Estimates for ideal, clean interfaces

Within estimated r2SCAN+rVV10, Pm-3m TiRe(110) on Pm-3m LaPb3(110) is found to have a work of separation per unit area of 2.5 J/m^2.